Approximate values: calculated results with some random noise added.

Entry for substitutional Bi on the As site at the AlAs/GaAs(001) interface (0.78×10¹⁴ per cm²): approximate DFT (r2SCAN) interface segregation energy with respect to a bulk-like site in GaAs = 0.06 eV.
The table lists the approximate hybrid DFT (HSE06) interface segregation energy with respect to a bulk-like site in In0.25Ga0.75As for the Fe-on-Ga or Fe-on-In substitutional defect at the interface of In0.25Ga0.75As on (001) GaAs (1.56×10¹⁴ per cm²) as about 0.05 eV.
If approximate DFT (r2SCAN) is used for F as an interstitial at the interface of In0.25Ga0.75N on GaN(0001) (2.85×10¹⁴ per cm²), the resulting interface segregation energy with respect to a bulk-like site in In0.25Ga0.75N is about 0.06 eV.
Density functional theory with approximate hybrid DFT (HSE06) puts the segregation energy from bulk Ge for GaAs on Ge(001) with Sb incorporated on Ge sites at the interface (1.55×10¹⁴ per cm²) at -0.14 eV.
If you need the segregation energy from bulk Ge for Te substituting for Ge or Si at the interface of Ge grown on Si0.25Ge0.75(001) (1.59×10¹⁴ per cm²) (remark: the alloy is an ordered stand-in), approximate DFT (r2SCAN) gives about 0.0 eV.
For a system consisting of the Si0.5Ge0.5/Si(110) heterojunction with Cl incorporated interstitially at the interface (0.6×10¹⁴ per cm²) (remark: the alloy is an ordered stand-in), the approximate DFT (r2SCAN) interface segregation energy with respect to a bulk-like site in Si0.5Ge0.5 is about 0.03 eV.
At the approximate hybrid DFT (HSE06) level, the interface segregation energy with respect to a bulk-like site in Si0.5Ge0.5 for magnesium substituted for germanium or silicon at the interface of Si0.5Ge0.5 grown on Si(001) (1.69×10¹⁴ per cm²) (remark: the alloy is an ordered stand-in) is 0.02 eV.
The approximate DFT (r2SCAN) functional places the segregation energy from bulk Si for magnesium substituted for germanium or silicon at the interface of Si0.5Ge0.5 grown on Si(111) (1.95×10¹⁴ per cm²) (remark: the alloy is an ordered stand-in) at about -0.50 eV.
Note that the approximate DFT (r2SCAN) interface segregation energy with respect to a bulk-like site in Si0.5Ge0.5 for the Si0.5Ge0.5/Si(001) heterojunction with Na incorporated interstitially at the interface (1.69×10¹⁴ per cm²) (remark: the alloy is an ordered stand-in) is about 0.02 eV.
Question: For beryllium substituted for germanium or silicon at the interface of Si0.5Ge0.5 grown on Si(111) (1.95×10¹⁴ per cm²) (remark: the alloy is an ordered stand-in), what is the segregation energy from bulk Si in approximate DFT (r2SCAN)? Answer: -0.6 eV.
What does approximate DFT (r2SCAN) give for the interface segregation energy with respect to a bulk-like site in In0.5Ga0.5As of an interfacial Ge impurity occupying the Al, Ga or In site in the In0.5Al0.5As-on-In0.5Ga0.5As(001) heterostructure (0.72×10¹⁴ per cm²)? about 0.01 eV.
Note that the approximate DFT (r2SCAN) interface segregation energy with respect to a bulk-like site in In0.5Ga0.5As for the Al-on-Ga or Al-on-In substitutional defect at the interface of In0.5Ga0.5As on (001) InP (0.72×10¹⁴ per cm²) is about -0.20 eV.
What does approximate DFT (r2SCAN) give for the interface segregation energy with respect to a bulk-like site in Si0.75Ge0.25 of sulfur substituted for germanium or silicon at the interface of Si0.75Ge0.25 grown on Si(001) (1.69×10¹⁴ per cm²) (remark: the alloy is an ordered stand-in)? about 0.01 eV.
Approximate hybrid DFT (HSE06) | GaAs on Ge(001) with In incorporated on Ge sites at the interface (1.55×10¹⁴ per cm²) | segregation energy from bulk Ge | -0.68 eV
With exchange and correlation described by approximate DFT (r2SCAN), the interface segregation energy with respect to a bulk-like site in Si0.5Ge0.5 for Na as an interstitial at the interface of Si0.5Ge0.5 on Ge(001) (0.78×10¹⁴ per cm²) (remark: the alloy is an ordered stand-in) is 0.0 eV.
Our approximate DFT (r2SCAN) estimate of the interface segregation energy with respect to a bulk-like site in In0.5Al0.5As for the B-on-Al or B-on-In substitutional defect at the interface of In0.5Al0.5As on (001) InP (0.72×10¹⁴ per cm²) is -0.4 eV.
Based on approximate DFT (r2SCAN), the interface segregation energy with respect to a bulk-like site in In0.5Ga0.5As for substitutional O on the As site at the In0.5Al0.5As/In0.5Ga0.5As(001) interface (1.44×10¹⁴ per cm²) is estimated at about -1.0 eV.
Question: For Na as an interstitial at the interface of GaAs on Ge(110) (1.46×10¹⁴ per cm²), what is the segregation energy from bulk Ge in approximate hybrid DFT (HSE06)? Answer: -0.13 eV.
